Estimated by a model fitted to DFT

[estimated HSE06] α-quartz SiO2, complex of tellurium on the oxygen site and a potassium atom at an interstitial site (remark: shallow levels aren't counted): E(+2/+1) − E_VBM = 0.97 eV